Estimated by a model fitted to DFT

Compound, Functional, Remark, Work of separation [J/m²]
YAg(110) on a Co2MnGe(111) substrate, ML-estimated r2SCAN+rVV10, -, 3.6
Os(0001) coating on NaTaO3(120) (orthorhombic perovskite type), ML-estimated r2SCAN+rVV10, this method failed a lab check: a work of adhesion's change between two substrates, 1.1
La(111) coating on HfC(110) (rock salt type), ML-estimated r2SCAN+rVV10, "this method has passed no lab check, and failed one on pairs that react", 3.72
P6/mmm YCu5(10-10) on P63/mmc TiSe(10-10), ML-estimated r2SCAN+rVV10, -, 1.68
P-3m1 Ta2C(0001) on Fm-3m K2Se(110), ML-estimated r2SCAN+rVV10, this method failed a lab check: work of separation, 1.16
HfIr3(100) on a FePt(001) substrate, ML-estimated r2SCAN+rVV10, -, 7.1
Pnma LaGaO3(100) on P21/c LaTaO4(001), ML-estimated r2SCAN+rVV10, -, 1.74
P63/mmc AlTi4N3(0001) on C2/m Ga2O3(100), ML-estimated r2SCAN+rVV10, this method failed a lab check: work of separation, 2.58
MgTe2(110) on a cubic SrZrO3(110) substrate, ML-estimated r2SCAN+rVV10, -, 0.94
Im-3m Mo(111) on P63/mmc Zr2InN(0001), ML-estimated r2SCAN+rVV10, -, 3.86
Pd7Se4(110) on a FeAs2(001) substrate, ML-estimated r2SCAN+rVV10, this method failed a lab check: work of separation, 2.3
TaTe2(20-1) on a Sb2Te(0001) substrate, ML-estimated r2SCAN+rVV10, -, 0.33
WSi2(001) on a La2SiO5(010) substrate, ML-estimated r2SCAN+rVV10, this method failed a lab check: work of separation, 1.27
FePt(001) on a Hf(0001) substrate, ML-estimated r2SCAN+rVV10, -, 5.72
SrPd2(100) on a CuRhO2(11-20) substrate, ML-estimated r2SCAN+rVV10, this method failed a lab check: work of separation, 2.88
Mo5Ge3(101) on a B13C2(0001) substrate, ML-estimated r2SCAN+rVV10, -, 3.85
Pm-3m LuMg(100) on Pnma Ca2SiO4(100), ML-estimated r2SCAN+rVV10, this method failed a lab check: work of separation, 1.11
HfH2(112) on an YMg(110) substrate, ML-estimated r2SCAN+rVV10, -, 2.23
I41/amd Mo2N(001) on Pnnm InS(100), ML-estimated r2SCAN+rVV10, this method failed a lab check: work of separation, 1.43
TbMg(100) on a TlAlF4(001) substrate, ML-estimated r2SCAN+rVV10, this method failed a lab check: work of separation, 1.53
Au(111) on a Fe(100) substrate, ML-estimated r2SCAN+rVV10, -, 3.06
Ti8C5(01-12) on a ScSe(100) substrate, ML-estimated r2SCAN+rVV10, -, 1.4
TiAl(101) coating on Sr-ended SrHfO3(101) (orthorhombic perovskite type), ML-estimated r2SCAN+rVV10, this method failed a lab check: a work of adhesion's change between two substrates, 1.1
K(110) on C(111) (diamond structure), ML-estimated r2SCAN+rVV10, this method failed its lab check, 0.77
ThGe(100) on a BaCeO3(001) substrate, ML-estimated r2SCAN+rVV10, this method failed a lab check: work of separation, 1.49
NiSi2(110) on a LiO(0001) substrate, ML-estimated r2SCAN+rVV10, this method failed a lab check: work of separation, 0.85
Pd3Sn(100) on a ZrTe(11-20) substrate, ML-estimated r2SCAN+rVV10, -, 2.76
TiGe2(010) on a VTc(111) substrate, ML-estimated r2SCAN+rVV10, -, 4.32
Ti3AlN(111) on a Mg2Si(111) substrate, ML-estimated r2SCAN+rVV10, this method failed a lab check: work of separation, 1.75
PbTi3O7(001) on a CdCl2(0001) substrate, ML-estimated r2SCAN+rVV10, -, 0.36
FeNi3(110) on a Pt2Te3(0001) substrate, ML-estimated r2SCAN+rVV10, -, 1.97
Nb4N5(100) on a ScTe(10-10) substrate, ML-estimated r2SCAN+rVV10, -, 1.14